Estimates for ideal, clean interfaces

{"formula": "cubic TiW(110) [bcc (110)]/cubic BaF2(110) stack", "xc": "surrogate r2SCAN+rVV10", "remark": "this method failed a lab check: work of separation", "work of separation [J/m²]": 1.01}
{"formula": "monoclinic MoTe2(001)/monoclinic SrBiO3(10-1) stack", "xc": "surrogate r2SCAN+rVV10", "remark": "this method failed a lab check: work of separation", "work of separation [J/m²]": 0.48}
{"formula": "Ru(0001) on a NaTaO3(010) substrate", "xc": "surrogate r2SCAN+rVV10", "remark": "this method failed a lab check: a work of adhesion's change between two substrates", "work of separation [J/m²]": 0.94}
{"formula": "Pm-3m HfIr3(111) on R-3 La4Ti3O12(01-12)", "xc": "surrogate r2SCAN+rVV10", "remark": "this method failed a lab check: work of separation", "work of separation [J/m²]": 1.88}
{"formula": "B32 LiGa(111)/body-centered cubic V(110) stack", "xc": "surrogate r2SCAN+rVV10", "work of separation [J/m²]": 2.62}
{"formula": "hexagonal Tc(0001)/tetragonal SmSF(001) stack", "xc": "surrogate r2SCAN+rVV10", "remark": "this method failed a lab check: work of separation", "work of separation [J/m²]": 1.92}
{"formula": "marcasite-type NiSb2(101)/tetragonal Hf2Si(001) stack", "xc": "surrogate r2SCAN+rVV10", "work of separation [J/m²]": 3.53}
{"formula": "cubic MgPd(110)/cubic YZn(111) stack", "xc": "surrogate r2SCAN+rVV10", "work of separation [J/m²]": 2.4}
{"formula": "hexagonal C(0001)/orthorhombic SrSn(010) stack", "xc": "surrogate r2SCAN+rVV10", "work of separation [J/m²]": 0.53}
{"formula": "body-centered cubic V(110)/cubic AlAs(110) stack", "xc": "surrogate r2SCAN+rVV10", "remark": "this method failed a lab check: work of separation", "work of separation [J/m²]": 3.04}
{"formula": "face-centered cubic Pd(100)/kesterite-type Cu2ZnSnS4(100) stack", "xc": "surrogate r2SCAN+rVV10", "remark": "this method failed a lab check: work of separation", "work of separation [J/m²]": 2.44}
{"formula": "hexagonal Nd(0001)/tetragonal Nb3B2(110) stack", "xc": "surrogate r2SCAN+rVV10", "work of separation [J/m²]": 3.31}
{"formula": "hexagonal NbSe2(0001)/cubic ScAl3(100) stack", "xc": "surrogate r2SCAN+rVV10", "work of separation [J/m²]": 1.74}
{"formula": "hexagonal ZrNi3(10-10)/orthorhombic Ti3B4(001) stack", "xc": "surrogate r2SCAN+rVV10", "work of separation [J/m²]": 4.15}
{"formula": "trigonal Ti2O(01-11)/GdFeO3-type SrRuO3(010) stack", "xc": "surrogate r2SCAN+rVV10", "work of separation [J/m²]": 4.87}
{"formula": "cubic PbTe(100)/rhombohedral BaNiF6(10-10) stack", "xc": "surrogate r2SCAN+rVV10", "work of separation [J/m²]": 0.96}
{"formula": "tetragonal Hf2Ge(112)/hexagonal Pt2B(0001) stack", "xc": "surrogate r2SCAN+rVV10", "work of separation [J/m²]": 4}
{"formula": "cubic Cs2GeF6(111)/rhombohedral MoS2(0001) stack", "xc": "surrogate r2SCAN+rVV10", "work of separation [J/m²]": 0.19}
{"formula": "orthorhombic NbB(111)/tetragonal Hf3Te2(001) stack", "xc": "surrogate r2SCAN+rVV10", "work of separation [J/m²]": 1.12}
{"formula": "Tl(0001) on a LaInO3(100) substrate", "xc": "surrogate r2SCAN+rVV10", "remark": "this method failed a lab check: a work of adhesion's change between two substrates", "work of separation [J/m²]": 0.78}
{"formula": "Fm-3m Th(111) on Fm-3m PaN(100)", "xc": "surrogate r2SCAN+rVV10", "work of separation [J/m²]": 2.24}
{"formula": "cubic PtAl(110)/orthorhombic ZnAs(100) stack", "xc": "surrogate r2SCAN+rVV10", "remark": "this method failed a lab check: work of separation", "work of separation [J/m²]": 1.82}
{"formula": "face-centered cubic Pd(100)/B2 LiTl(110) stack", "xc": "surrogate r2SCAN+rVV10", "work of separation [J/m²]": 3.01}
{"formula": "hexagonal Zn(10-10)/tetragonal CuAl2(110) stack", "xc": "surrogate r2SCAN+rVV10", "work of separation [J/m²]": 1.7}
{"formula": "CuZn(110) on NiSi(011) (MnP structure)", "xc": "surrogate r2SCAN+rVV10", "remark": "this method has passed no lab check, and failed one on pairs that react", "work of separation [J/m²]": 2.73}
{"formula": "orthorhombic SrCaSi(001)/β-BaCu4S3(010) stack", "xc": "surrogate r2SCAN+rVV10", "work of separation [J/m²]": 0.93}
{"formula": "I41/a BaAu2O4(112) on Fm-3m LiBr(110)", "xc": "surrogate r2SCAN+rVV10", "work of separation [J/m²]": 1.14}
{"formula": "cubic ScSe(100)/orthorhombic AlO2H(100) stack", "xc": "surrogate r2SCAN+rVV10", "remark": "this method failed a lab check: work of separation", "work of separation [J/m²]": 0.35}
{"formula": "tetragonal SrAu2O4(110)/orthorhombic CsO(011) stack", "xc": "surrogate r2SCAN+rVV10", "work of separation [J/m²]": 0.73}
{"formula": "TiAl(101) on a Na2O(110) substrate", "xc": "surrogate r2SCAN+rVV10", "remark": "this method failed a lab check: a work of adhesion's change between two substrates", "work of separation [J/m²]": 1.38}
{"formula": "Pt(001) on a TaB(111) substrate", "xc": "surrogate r2SCAN+rVV10", "remark": "this method has passed no lab check, and failed one on pairs that react", "work of separation [J/m²]": 5.57}
{"formula": "P63/mmc Sr(10-11) on R-3m PtCoO2(11-20)", "xc": "surrogate r2SCAN+rVV10", "work of separation [J/m²]": 2.66}